Estimated by a model fitted to DFT

According to ML-estimated r2SCAN+rVV10, a film of tetragonal Bi2O2Se(112) on cubic BP(111)B has an interfacial work of separation of 1.5 J m⁻².